Estimates, from a fitted model

Columns: ML-estimated high-frequency dielectric constant; ML-estimated thermal conductivity [W/(m K)]; ML-estimated average volume per atom [Å³]
Sr3IMnO6, 3.73 1.2 15.1
Cs6Rb9Al3As8, 5.8 0.49 37
V2SrTl2O7, 4.22 1.1 16.8
Al2P2WSe10, 6.5 1.9 27
InH3, 4.67 4.8 14.1
Ba2EuGe6Sb4O19, 3.43 1.8 16.4
NdGaS3 (No. 62), 7.1 1.4 21
Cs2Tl3Cl11, 2.94 0.56 32